Estimated by a model fitted to DFT

When interstitial Na diffusion in rhombohedral LiTaO$_3$ in R3c, rhombohedral (singly positive) is calculated with surrogate r²SCAN, the migration barrier is 1.77 eV.